Rough figures, taken from calculations and perturbed at random.

The valence band offset (In0.0625Al0.9375As relative to GaAs) for the In0.0625Al0.9375As–GaAs heterointerface, (001) orientation, at the in-plane lattice constant of GaAs, according to approximate HSE06 + SOC, is about -0.5 eV.
The approximate DFT (r2SCAN) metastable trap level Et − Ev (3-/4-) for a pair made of Si substituting for Hf and Si substituting for Hf in monoclinic hafnium dioxide (remark: some electrons of Si_Hf–Si_Hf(-4) may be the host's own; Si_Hf–Si_Hf(-4) may not be converged) is about 5.27 eV.
For the P-on-Si defect in atomic layer 5 (site 3, next to 4 Si atoms) of the Si/amorphous Co0.50Si0.50 junction, sample 2, we find the approximate r2SCAN (VASP, relaxed) segregation energy relative to the bulk to be -0.27 eV.
Modelling a pair made of a H interstitial and a H interstitial in cubic MgO (magnesium monoxide) (Fm-3m) with approximate hybrid DFT (HSE06), one finds that the trap depth Ec − Et (0/2-) is 0.58 eV.
At the approximate r2SCAN with HSE06 band edges level, the electron injection barrier for a RhPb contact on 6H-SiC(000-1) (remark: this method failed its lab check) is about 1.33 eV.
The approximate DFT (r2SCAN) result for the upper bound to the energy barrier for migration in three dimensions of Br_i migration in fluorite-type calcium difluoride (Fm-3m, -1 charge state) is 0.35 eV.
Checked the approximate hybrid DFT (HSE06) metastable trap level Et − Ev (2-/3-) for a pair made of a vacancy on the Zr sublattice and Si substituting for Hf in monoclinic ordered Hf0.5Zr0.5O2 (Pc, an ordered alloy) (remark: Si_Hf–v_Zr can rearrange into a lower defect) and got 1.63 eV.
Evaluating the valence band offset (PtTeS relative to Mo0.25W0.75S2) for a Mo0.25W0.75S2/PtTeS van der Waals heterostructure (remark: this method failed a lab check: barrier for holes) with approximate r2SCAN+rVV10 with HSE06 band edges gives -0.83 eV.
Approximate DFT (r2SCAN) predicts the barrier to long-range migration in three dimensions for diffusion of Co-site Mg via Co vacancies in hcp cobalt metal (P63/mmc) to be 1.3 eV.
Here the conduction band offset (BaTiO3 relative to NbFeSb) for orthorhombic BaTiO3(100) on half-Heusler NbFeSb(110) is given by approximate r2SCAN+rVV10 with HSE06 band edges as about -0.78 eV.
For a pair made of a vacancy on the O sublattice and Al substituting for Y in cubic yttrium(III) oxide, the lowest energy found relative to the nearest-neighbour configuration for defects 4.0 Å apart in charge state +2 at the approximate DFT (r2SCAN) level of theory is about 1.44 eV.
With the approximate r2SCAN+rVV10 with HSE06 band edges functional, the valence band offset (RuSe2 relative to BiInO3) for pyrite-type RuSe2(100) on orthorhombic BiInO3(110) works out to about 0.9 eV.
For Br in an interfacial interstitial site of the Ge-on-Si0.25Ge0.75(001) heterostructure (1.59×10¹⁴ per cm²) (remark: the alloy is an ordered stand-in), approximate DFT (r2SCAN) gives the segregation energy from bulk Si0.25Ge0.75 as about -0.17 eV.
Approximate DFT (r2SCAN) predicts the upper bound to the energy barrier for migration in three dimensions for S_i migration in 4H-carborundum (P63mc, neutral) to be about 1.87 eV.
Modelling Sc in place of Al or Ga at the interface of AlAs on GaAs(001) (1.56×10¹⁴ per cm²) with approximate hybrid DFT (HSE06), one finds that the impurity transfer energy from bulk GaAs to bulk AlAs is -0.2 eV.
Going by approximate r2SCAN (VASP, relaxed, k points: 4), the segregation energy relative to the bulk for P-doped a-Ti0.33(Si,Ge)0.67/Si0.5Ge0.5 contact sample 2 (dopant on Si site 1, plane 1, coordination: 2 Ge + 2 Si) should be about -1.05 eV.
With the approximate r2SCAN (VASP, relaxed, force limit: 0.015, spin orbit: False) functional, the segregation energy relative to the bulk for the Sb-doped a-Ti0.50(Si,Ge)0.50/Si0.5Ge0.5 contact (sample 2, dopant on Ge site 3 in plane 5, with 2 Ge and 2 Si neighbors) works out to about 0.1 eV.
Note that the approximate DFT (r2SCAN) energy change on moving the impurity from bulk germanium to the interface for S substituting for Ge or Si at the interface of Ge grown on Si0.25Ge0.75(001) (0.79×10¹⁴ per cm²) (remark: the alloy is an ordered stand-in) is -0.1 eV.
